## a-SiO₂-Al₂O₃-Lu₂O₃ (molar ratio 79.5:15.7:4.8)
ML-r2SCAN+rVV10 results
remark: a learned potential made the glass
formation energy: -3.07 eV/atom

## Co₃₄Bi₃₃Ni₂₃Ga₁₀ metallic glass
ML-r2SCAN results
remark: a learned potential made the glass
formation energy: 0.18 eV/atom

## a-Al₂O₃-HfO₂-La₂O₃ (molar ratio 50.8:33.3:15.8)
ML-r2SCAN+rVV10 results
remark: a learned potential made the glass
formation energy: -3.46 eV/atom

## amorphous Ge36Si28S36
ML-r2SCAN+rVV10 results
remark: a learned potential made the glass
formation energy: -0.16 eV/atom

## amorphous Si40B39Ge21 oxide
ML-r2SCAN+rVV10 results
remark: a learned potential made the glass
formation energy: -2.53 eV/atom

## a-Zr₀.₆₃In₀.₂₆Si₀.₁₁O₀.₇₅N₀.₇₅
ML-r2SCAN+rVV10 results
remark: a learned potential made the glass
formation energy: -2.20 eV/atom

## a-Al₂O₃-SiO₂-BaO (molar ratio 29.9:48.1:22.1)
ML-r2SCAN+rVV10 results
remark: a learned potential made the glass
formation energy: -3.18 eV/atom

## a-Si₀.₇₇Zr₀.₁₆B₀.₀₇O₁.₆₁N₀.₂₄
ML-r2SCAN+rVV10 results
remark: a learned potential made the glass
formation energy: -2.73 eV/atom

## a-Se₅₁S₂₈Ge₂₁
ML-r2SCAN+rVV10 results
remark: a learned potential made the glass
formation energy: -0.12 eV/atom

## amorphous Ge32Sn7S61
ML-r2SCAN+rVV10 results
remark: a learned potential made the glass
formation energy: -0.28 eV/atom

## amorphous Si22W58Te20
ML-r2SCAN+rVV10 results
remark: a learned potential made the glass
formation energy: 0.23 eV/atom

## amorphous Si77Ni23 oxide
ML-r2SCAN+rVV10 results
remark: a learned potential made the glass
formation energy: -2.79 eV/atom